Estimates, from a fitted model

Columns: ML-estimated volume per atom V₀ [Å³ per atom]; ML-estimated shear modulus G [GPa]
BH12C2I3O2, 14.0, 5.4
Rb2LiVF6, 14.3, 24.2
ErSi7Mo3, 14.8, 127
Cs2Sr3Cu6, 33, 7.9
Ca5La8Mn4O21, 14.4, 61
Na2Cu2C4O11, 11.5, 20.6
ZnH4Cl2O2, 13.4, 9.8
Na2Cu5Ge4O14, 12.1, 35.5
TlLiZrS3, 22, 24.2
Cu2Te2I2O5 (P-4), 19.4, 15.4
Al2WGa, 15.3, 96
Na2NiH6C4B4O3, 10.8, 18.6
DyGa5N, 17.3, 48.9
DyBaMo2O8, 15.1, 29.8
K4SrS3O12 (Im-3m), 15.6, 16.9
Sn3TaO8, 11.8, 101
K2CaNb2O7, 14.2, 53
Sr7Mn6Zn2Ag3P11, 22, 37.8
LaGe2Re2, 18.9, 66
Cr3AuO, 12.9, 75
BaCa2Si2O7, 13.9, 45.1
CsFeI3, 39, 6.2
YC3ON9H6, 10.8, 11.4
TaTe0.6Pt1.4, 18.5, 46.9